Approximate values from a learned model for real and hypothetical materials (not first-principles results).

Ag(111)/KBr(001) interface | ML-r²SCAN+rVV10 with HSE06 band edges | electron injection barrier: 2.42 eV
Ar(100) on a CeO2(110) substrate, fit 2 | ML-r²SCAN+rVV10 with HSE06 band edges | VBO (Ar relative to CeO2): -5.02 eV
Dy4Mn12C15 (Im-3m, cubic) | ML-r2SCAN (remark: 4f levels left out) | predicted E_g: 0.00 eV
YGeSi (Imma) | ML-r2SCAN | shear modulus: 22.8 GPa
Li4RhH5 (I4/m) | ML-r²SCAN+rVV10 | E_f: -0.44 eV per atom
La2Cu4AuP3 (P-4m2, tetragonal) | ML-HSE06 | predicted E_g: 0.00 eV
amorphous Si0.54Ta0.46OxNy (N/(N+O) = 0.39) | ML-r2SCAN (remark: a learned potential made the glass) | ΔE_form: -2.09 eV per atom
CuAu (I41/amd, tetragonal), gold vacancy (V_Au) diffusion, path: the easiest | ML-r²SCAN on a learned potential's paths | migration barrier E_m: 0.70 eV
amorphous Zn0.86Ga0.11Ge0.03O1.085 | ML-r²SCAN+rVV10 (remark: a learned potential made the glass) | ρ: 5.42 g/cm3
GaAs0.25P0.75/Al0.8125Ga0.1875P interface grown on GaAs0.4375P0.5625(001) | ML-HSE06 + SOC (remark: this method failed a lab check) | VBO (GaAs0.25P0.75 relative to Al0.8125Ga0.1875P): 0.61 eV
Tm4Al3Cu4Si8Pt (P21/m, monoclinic) | ML-r2SCAN (remark: 4f levels left out) | predicted E_g: 0.00 eV
Ba3ZnSi2 (P21/c) | ML-r2SCAN | m_h: 1.64 m₀